Surrogate-model predictions

Calculations on the first-neighbour pair formed by Mg on the Al sublattice and one Mg atom in place of a host Al atom in α-Al2O3 with surrogate HSE06 (remark: shallow levels aren't counted) yield an energy of the 0/-1 transition above the valence band top of 0.9 eV.
Calculations on Sn replacing a Hf atom beside Fe replacing a Hf atom in monoclinic HfO2 with ML-estimated HSE06 yield a binding energy (attraction positive) for Fe_Hf(+1) + Sn_Hf(0) → Fe_Hf–Sn_Hf(+1) of 0.02 eV.